Estimates, from a fitted model

For each compound: ML-estimated Vickers hardness [GPa]; ML-estimated θ_D [K]; ML-estimated bulk modulus [GPa]; ML-estimated thermal conductivity [W/(m K)]
CoAsTe: 8.4 390 120 8.0
HfAsCo2: 9.0 343 190 10.0
Sc3Al5O12: 16.5 824 200 10.8
SmCrB4: 23.5 794 210 11.6
Mn2NC2: 11.2 563 130 14.3
Ti0.04Cr0.96C: 21.2 796 270 20.4
C12Te: 21.0 533 62 40.6
LiRh3: 1.90 398 180 54
MnCoNiPt: 2.45 340 180 62
Ca2Br2O: 1.36 233 34 2.32
TaC0.9024O0.0376 (Fm-3m): 19.2 570 340 41.7
Hf0.2V0.8B2 (P6/mmm): 24.0 936 250 60
Ca2Mg7Sb6: 1.67 271 39 2.54
BaYb2O4: 7.4 351 120 2.78
Zn0.78Sr0.22O: 5.5 394 110 3.53
MgNiBr4: 1.21 173 20 1.80